Estimates, from a fitted model

# ML-estimated energy gap [electron-volts]; ML-estimated Debye characteristic temperature [K]; ML-estimated bulk modulus K [GPa]; ML-estimated enthalpy of formation [eV/atom]
Sm3AlS3O3, 2.91, 359, 110, -3.04
In$_{0.1}$Ga$_{0.9}$Sb$_{0.887}$As$_{0.113}$, 0.61, 266, 58, -0.21
RbRhS2, 1.46, 296, 71, -0.88
Cs2RbScCl6, 5.59, 181, 18, -2.43
Nd2Mo3WO12, 1.20, 409, 130, -2.63
PbSb$_{6}$Te$_{10}$, 0.27, 167, 38, -0.15
lithium zinc bismuth oxide (LiZnBiO$_{3}$), 2.55, 299, 63, -1.61
K$_{2}$Hg$_{0.75}$Cd$_{2.25}$Ge$_{2}$Se$_{8}$, 2.17, 164, 23, -0.71
neodymium cerium phosphide (Nd$_{0.97}$Ce$_{0.03}$P$_{5}$), 0.64, 331, 54, -0.65
ZnBr$_{2}$O$_{6}$, 4.87, 244, 21, -0.36
cesium gallium arsenide (Cs$_{6}$GaAs$_{3}$), 0.78, 121, 18, -0.59
CaZrO$_{0.2}$S$_{2.8}$, 2.23, 354, 77, -2.13
aluminum gallium arsenide (Al$_{0.62}$Ga$_{0.38}$As), 2.15, 364, 75, -0.53
Co2.81Ni0.19O4, 1.40, 516, 210, -1.34
Cs4InSbH2Br14, 2.38, 107, 10, -1.21
K$_{4}$HoHSe$_{3}$, 2.62, 193, 24, -1.42
iron manganese zirconium selenide (Fe$_{0.051}$Mn$_{0.119}$ZrSe$_{2}$), 0.74, 231, 47, -1.44
Pr2TiBr2O4, 3.19, 300, 72, -3.24
Sr0.99La0.01SnO3, 4.34, 504, 170, -2.61
Mn2RbMo0.2Nb0.8F6, 2.68, 321, 65, -2.73
sodium calcium zinc oxide (Na$_{2}$Ca$_{0.1}$Zn$_{0.9}$O$_{2}$), 3.30, 412, 63, -1.71
Cu$_{2}$SiHgO$_{4}$, 1.62, 300, 110, -1.43
Cu0.02Zn0.98Cr2S4 (Fd-3m), 1.67, 371, 90, -0.96
zinc beryllium selenide (Zn$_{0.73}$Be$_{0.27}$Se), 3.25, 305, 72, -0.89